However they are worded, all statements below give machine-learned estimates of the named method's results, not calculations or measurements. Some random noise has been added.

Method: ML-estimated r²SCAN; property: minimum segregation energy (interface minus semiconductor interior, at the most favourable site); structure: boron substituting for Si at the plane of contact between PtGe and Si (111) (remark: an idealized interface); value: -0.9 eV.
Question: For one chlorine atom in an interstitial position at the plane of contact between GdSi (FeB type) and SiGe (110) (remark: an idealized interface), what is the best-site segregation energy in ML-estimated r²SCAN? Answer: -5.3 eV.
The predicted relaxed separation work (lower of the values for leaving the impurity on the film or on the substrate) for Zn (0001) bonded to LiGaO2 (100) with 3.2e14 atoms/cm² of silicon in between (remark: this method failed a lab check: a work of adhesion's change between two substrates), using ML-estimated r2SCAN+rVV10, is 1.2 J/m².
Method: ML-estimated r²SCAN; property: interface segregation energy (lowest-energy interface site minus semiconductor bulk site); structure: chlorine at an interstitial site at the V3Ge/Si (001) interface (remark: an idealized interface); value: -0.31 eV.
The entry for selenium at a site normally held by Si sitting between the LaC2 (relaxed from COD 4124622) film and the Si (001) surface (remark: an idealized interface) records the ML-estimated r²SCAN interface segregation energy as about -2.9 eV.
Evaluating the binding energy E_b for neutral defects (positive if bound) for the nitrogen-germanium pair (N_Si–Ge_Si) in silicon with ML-estimated HSE gives 0.4 eV.
The value we adopt for the ML-estimated r2SCAN+rVV10 relaxed separation work of the AgMg (110)/LaScO3 (100) interface with a sheet density of 4.4e14 boron atoms per cm² (remark: this method failed a lab check: a work of adhesion's change between two substrates) is 1.4 J/m².
For the sulfur–copper complex (S_i–Cu_Ge) in zinc-blende Si0.5Ge0.5 (alloy in an ordered configuration), we find the ML-estimated HSE binding energy E_b (> 0 is attractive) for neutral defects to be 1.54 eV.
The binding energy (positive if they attract) (between neutral defects) that ML-estimated HSE assigns to the Fe–Sc complex (Fe_i–Sc_i) in theta-aluminum oxide is about 0.5 eV.
Density functional theory with ML-estimated r2SCAN+rVV10 puts the relaxed film-substrate work of separation for the Cu (111)/SrF2 (110) boundary decorated with 11.7 atoms of zirconium per square nanometre (remark: this method failed a lab check: a work of adhesion's change between two substrates) at 1.0 J/m².
The ML-estimated HSE prediction for the binding energy (positive if they attract) (between neutral defects) of the manganese-niobium pair (Mn_Si–Nb_i) in Si-I is 2.7 eV.
In ML-estimated HSE, the binding energy (positive if they attract) (between neutral defects) associated with a pair made of interstitial Mn and a B-on-Al substitution in aluminium nitride is 2.26 eV.
The complex binding energy for neutral pair from neutral constituents (isolated defects minus complex) for an antimony–platinum defect pair (Sb_Si–Pt_i) in β-Si3N4, according to ML-estimated HSE, is 1.3 eV.
If ML-estimated HSE is used for an extra sodium atom between lattice sites attached to a vacancy with one In on neighbouring lattice sites in diamond cubic Si (Fd-3m), the resulting sequential binding energy (energy with which the preformed neutral cluster holds one further neutral interstitial) is 1.78 eV.
In ML-estimated HSE, the association energy (energy released on pairing) for neutral pair from neutral constituents associated with the complex formed by a Hf interstitial and a Ni interstitial in cubic Sc2O3 (Ia-3, cubic) is 0.9 eV.
For the interface segregation energy of one phosphorus atom in place of a host Si atom where Hf3Si2 meets Si (001) (remark: an idealized interface), ML-estimated r²SCAN yields about -1.2 eV.
